Compound, Space group, Case, Method, Heat-carrier mean free path (median) [nm]
Rb2LiAsO4, P21/m, at 300 K, ML-DFT (r2SCAN), 6.6
Sr4La2ReSbO12, C2/m, at 300 K, ML-DFT (r2SCAN), 10.8
AgGaSi3O8, P-1, 300 K, ML-DFT (r2SCAN), 1.30
SrBeTe2, Pna21, 300 K, ML-r2SCAN+rVV10, 14.8
Mg2(SeO3)(SeO4), P-1, 300 K, ML-DFT (r2SCAN), 17.2
pyrochlore Tl2Ge2O7, -, 300 K, ML-DFT (r2SCAN), 17.0
Al6Zn2CdSe12, I-4, at 300 K, ML-r2SCAN+rVV10, 124
Hg2PtO4, C2/c, at 300 K, ML-r2SCAN+rVV10, 36.2